{"compound": "Pt4Sb", "space_group": "Imma", "method": "ML-r²SCAN", "remark": "probably metallic, and in good metals electrons carry most of the heat", "theoretical minimum κL [W/m·K]": 0.55}
{"compound": "Co3Si2RuW2", "space_group": "R-3", "method": "ML-r²SCAN", "remark": "probably metallic, and in good metals electrons carry most of the heat", "theoretical minimum κL [W/m·K]": 1.3}
{"compound": "NaCHN4·H2O", "space_group": "Pmma", "method": "ML-r²SCAN+rVV10", "theoretical minimum κL [W/m·K]": 1.2}
{"compound": "ZrV2Al5", "space_group": "I4/mmm", "method": "ML-r²SCAN", "remark": "probably metallic, and in good metals electrons carry most of the heat", "theoretical minimum κL [W/m·K]": 1.4}
{"compound": "La3Y4", "space_group": "I4/mmm", "method": "ML-r²SCAN", "remark": "probably metallic, and in good metals electrons carry most of the heat", "theoretical minimum κL [W/m·K]": 0.39}
{"compound": "NaZrVF7", "space_group": "Pnna", "method": "ML-r²SCAN+U", "theoretical minimum κL [W/m·K]": 1.0}
{"compound": "LaPt2Cu4", "space_group": "P212121", "method": "ML-r²SCAN", "remark": "probably metallic, and in good metals electrons carry most of the heat", "theoretical minimum κL [W/m·K]": 0.69}
{"compound": "Ba2LuAlS5", "space_group": "Pnma", "method": "ML-r²SCAN+rVV10", "theoretical minimum κL [W/m·K]": 0.59}